{"formula": "P-3m1 Ge2As2Te5(0001) on I4/mmm Sr4Sb2O(001)", "xc": "ML-r2SCAN+rVV10", "remark": "this method failed a lab check", "W_sep [J m-2]": 0.5}
{"formula": "Ac(110) on top of ferroelectric orthorhombic HfO₂(110)", "xc": "ML-r2SCAN+rVV10", "remark": "this method failed a lab check", "W_sep [J m-2]": 1.9}
{"formula": "RuAl(100) on top of rhombohedral Al₂O₃(011̄2)", "xc": "ML-r2SCAN+rVV10", "remark": "this method failed a lab check", "W_sep [J m-2]": 2.1}
{"formula": "Ru₂B₃(101̄0) on top of SnO₂(100)", "xc": "ML-r2SCAN+rVV10", "remark": "this method failed a lab check", "W_sep [J m-2]": 2.4}
{"formula": "Cu₃Sn(001) on top of Zn₃Mo₂O₉(001)", "xc": "ML-r2SCAN+rVV10", "remark": "this method failed a lab check", "W_sep [J m-2]": 0.7}
{"formula": "TiTc(100) on top of Au(111)", "xc": "ML-r2SCAN+rVV10", "remark": "this method failed a lab check", "W_sep [J m-2]": 3.7}
{"formula": "HfS₃(001) on top of Ru(101̄1), lattice match 3", "xc": "ML-r2SCAN+rVV10", "remark": "this method failed a lab check", "W_sep [J m-2]": 2.6}
{"formula": "ScPdSb(110) on top of TbN(100)", "xc": "ML-r2SCAN+rVV10", "remark": "this method failed a lab check", "W_sep [J m-2]": 1.2}
{"formula": "P-6m2 WN(0001) on P63/mmc CuScO2(10-10)", "xc": "ML-r2SCAN+rVV10", "remark": "this method failed a lab check", "W_sep [J m-2]": 2.8}
{"formula": "Pd₃B(001) on top of CaO(100)", "xc": "ML-r2SCAN+rVV10", "remark": "this method failed a lab check", "W_sep [J m-2]": 1.2}
{"formula": "I4/mmm Y2BiO2(103) on Cm ScAl3N4(010) [wurtzite (11-20)]", "xc": "ML-r2SCAN+rVV10", "remark": "this method failed a lab check", "W_sep [J m-2]": 1.4}
{"formula": "P-3m1 SrMg2Sb2(0001) on P6/mmm ScB2(0001), fit 4", "xc": "ML-r2SCAN+rVV10", "remark": "this method failed a lab check", "W_sep [J m-2]": 2.0}
{"formula": "Fm-3m TiC(100) on P21/c La2SiO5(100)", "xc": "ML-r2SCAN+rVV10", "remark": "this method failed a lab check", "W_sep [J m-2]": 0.9}
{"formula": "I-42d AgInSe2(101) on Fm-3m TiC(100)", "xc": "ML-r2SCAN+rVV10", "remark": "this method failed a lab check", "W_sep [J m-2]": 0.8}
{"formula": "CaCO₃(101̄4) on top of SrSiO₃(101̄)", "xc": "ML-r2SCAN+rVV10", "remark": "this method failed a lab check", "W_sep [J m-2]": 0.9}
{"formula": "TiC(100) on top of Si(111)", "xc": "ML-r2SCAN+rVV10", "remark": "this method failed a lab check", "W_sep [J m-2]": 2.3}
{"formula": "Pm-3m CoGa(110) on I-42m Zr3GeO8(101)", "xc": "ML-r2SCAN+rVV10", "remark": "this method failed a lab check", "W_sep [J m-2]": 1.3}
{"formula": "R-3 CrBr3(0001) on Pnma LaAsTe(001)", "xc": "ML-r2SCAN+rVV10", "remark": "this method failed a lab check", "W_sep [J m-2]": 0.5}
{"formula": "Yb₃Si₅(101̄0) on top of BaO₂(001)", "xc": "ML-r2SCAN+rVV10", "remark": "this method failed a lab check", "W_sep [J m-2]": 4.2}
{"formula": "rhombohedral MoS₂(0001) on top of orthorhombic SrZrO₃(001)", "xc": "ML-r2SCAN+rVV10", "remark": "this method failed a lab check", "W_sep [J m-2]": 0.4}
{"formula": "Ru(0001) on top of DyH₂(111)", "xc": "ML-r2SCAN+rVV10", "remark": "this method failed a lab check", "W_sep [J m-2]": 3.0}
{"formula": "VB(010) on top of rhombohedral Al₂O₃(011̄2)", "xc": "ML-r2SCAN+rVV10", "remark": "this method failed a lab check", "W_sep [J m-2]": 2.3}
{"formula": "Ni(111) on top of YB₆(111)", "xc": "ML-r2SCAN+rVV10", "remark": "this method failed a lab check", "W_sep [J m-2]": 3.3}
{"formula": "Ca₃SnO(110) on top of AlSb(100)", "xc": "ML-r2SCAN+rVV10", "remark": "this method failed a lab check", "W_sep [J m-2]": 1.3}